ML estimates for real and hypothetical materials:

amorphous hafnium silicon oxynitride (Si/(Hf+Si) = 0.03, N/(N+O) = 0.5) was studied in ML-r²SCAN with HSE06's shift (remark: a learned potential made the glass; this method failed a lab check), where its predicted Tauc gap equals 3.24 eV.
amorphous B93Ta7 oxide was studied in ML-r²SCAN with HSE06's shift (remark: a learned potential made the glass; this method failed a lab check), where its predicted Tauc gap equals 6.08 eV.
amorphous Ge₀.₈₂Zn₀.₁₁Mg₀.₀₇O₁.₈₂ was studied in ML-r²SCAN with HSE06's shift (remark: a learned potential made the glass; this method failed a lab check), where its predicted Tauc gap equals 4.20 eV.
Within ML-r²SCAN with HSE06's shift, amorphous Zn₀.₆₅Ge₀.₂₂Pb₀.₁₃O₁.₂₂ (remark: a learned potential made the glass; this method failed a lab check) is found to have a predicted Tauc gap of 2.92 eV.
Within ML-r²SCAN with HSE06's shift, amorphous Sb37Si23In13Ge27 (remark: a learned potential made the glass; this method failed a lab check) is found to have a predicted Tauc gap of 0.30 eV.
Within ML-r²SCAN with HSE06's shift, amorphous Ge₀.₄₅B₀.₀₈Se₀.₄₇ (remark: a learned potential made the glass; this method failed a lab check) is found to have a predicted Tauc gap of 0.88 eV.
Within ML-r²SCAN with HSE06's shift, amorphous Ge₀.₀₂As₀.₂₁Te₀.₀₄Se₀.₇₃ (remark: a learned potential made the glass; this method failed a lab check) is found to have a predicted Tauc gap of 1.42 eV.
amorphous Si95Ca5 oxynitride with 46% N was studied in ML-r²SCAN with HSE06's shift (remark: a learned potential made the glass; this method failed a lab check), where its predicted Tauc gap equals 5.17 eV.
Within ML-r²SCAN with HSE06's shift, amorphous Ba86Co9Ti5 oxide (remark: a learned potential made the glass; this method failed a lab check) is found to have a predicted Tauc gap of 3.60 eV.
amorphous Mg–Te–Se (30 at.% Mg, 10 at.% Te and 60 at.% Se) was studied in ML-r²SCAN with HSE06's shift (remark: a learned potential made the glass; this method failed a lab check), where its predicted Tauc gap equals 1.74 eV.
Within ML-r²SCAN with HSE06's shift, amorphous Ti₀.₆₆Ta₀.₁₇Nb₀.₁₇O₂.₁₇ (remark: a learned potential made the glass; this method failed a lab check) is found to have a predicted Tauc gap of 4.09 eV.
Within ML-r²SCAN with HSE06's shift, amorphous Y₀.₆₃K₀.₂₈P₀.₀₉O₁.₃₁ (remark: a learned potential made the glass; this method failed a lab check) is found to have a predicted Tauc gap of 4.92 eV.